ML estimates for possibly hypothetical materials:

With ML-RPBE, we obtain for the (0001) surface of FeTa4Se8 in P63/mmc an adsorption energy of atomic hydrogen at the GGA-RPBE level of 0.04 eV.